Machine-learning estimates for possibly hypothetical materials (not first-principles results).

## CuAuNi2 (space group P4/mmm)
ML-DFT (r2SCAN) results
bandwidth of hyperbolic dispersion: 0.000 eV

## Y$_2$Cu$_3$Zn$_{12}$Si$_2$ (yttrium copper zinc silicide) (space group R-3m, No. 166)
ML-DFT (r2SCAN) results
bandwidth of hyperbolic dispersion: 0.000 eV

## V$_2$FeGe$_3$ (vanadium iron germanide) (space group Cmmm, No. 65)
ML-DFT (r2SCAN) results
bandwidth of hyperbolic dispersion: 0.000 eV

## LaCu$_{12}$Ni$_2$Ru intermetallic (space group Cmcm, No. 63)
ML-DFT (r2SCAN) results
bandwidth of hyperbolic dispersion: 0.000 eV

## MgZr$_4$Be$_5$Fe$_8$ intermetallic (space group P6$_3$mc, No. 186)
ML-DFT (r2SCAN) results
bandwidth of hyperbolic dispersion: 0.000 eV

## Ti$_3$RuS$_6$ (titanium ruthenium sulfide) (space group Pbcn, No. 60)
ML-DFT (r2SCAN) results
bandwidth of hyperbolic dispersion: 0.000 eV

## Mg6Cu2Ag (space group P42/mnm)
ML-DFT (r2SCAN) results
bandwidth of hyperbolic dispersion: 0.000 eV

## BaMg5 (space group P6/mmm)
ML-DFT (r2SCAN) results
bandwidth of hyperbolic dispersion: 0.000 eV

## AcSiBi2 (space group P4/mmm)
ML-r2SCAN+rVV10 results
bandwidth of hyperbolic dispersion: 0.000 eV

## GaFe2MoPd2Rh2 (space group I-4)
ML-DFT (r2SCAN) results
bandwidth of hyperbolic dispersion: 0.000 eV

## F2Pd4InSb3 (space group P-4m2)
ML-DFT (r2SCAN) results
bandwidth of hyperbolic dispersion: 0.001 eV

## Ti$_6$GeTe$_2$ (space group P-62m, No. 189)
ML-DFT (r2SCAN) results
bandwidth of hyperbolic dispersion: 0.000 eV

## Y$_8$Sc$_6$Ag$_6$Pd intermetallic (space group Pma2, No. 28)
ML-DFT (r2SCAN) results
bandwidth of hyperbolic dispersion: 0.000 eV

## Nb$_2$CuSi (niobium copper silicide) (space group P4/mmm, No. 123)
ML-DFT (r2SCAN) results
bandwidth of hyperbolic dispersion: 0.000 eV

## ZrAgZn intermetallic (space group P-6m2, No. 187)
ML-DFT (r2SCAN) results
bandwidth of hyperbolic dispersion: 0.000 eV

## Y$_3$Co$_4$Ag$_2$ intermetallic (space group C2/m, No. 12)
ML-DFT (r2SCAN) results
bandwidth of hyperbolic dispersion: 0.000 eV